{"compound": "CdTe", "space_group": "F-43m", "system": "Te vacancy migration, path: the easiest", "method": "ML-r²SCAN+rVV10 on a learned potential's paths", "diffusion barrier [eV]": 1.29}
{"compound": "Sc₂Se₃(001) [Fddd]/LiTaO₃(11-20) [R3c]", "method": "ML-r²SCAN+rVV10 with HSE06 band edges", "valence band discontinuity ΔEv (positive if higher in the film) [eV]": 3.25}
{"compound": "tungsten-nickel-phosphorus metallic glass (41 at.% W, 27 at.% Ni and 32 at.% P)", "method": "ML-r2SCAN meta-GGA", "remark": "a learned potential made the glass; the modulus is about 15% above a fully relaxed glass's", "modulus of elasticity in tension [GPa]": 182}
{"compound": "P4/mmm MnGa(001) on F-43m InAs(110), fit 2", "method": "ML-r²SCAN+rVV10 with HSE06 band edges", "remark": "this method failed a lab check", "ΦBn [eV]": -0.42}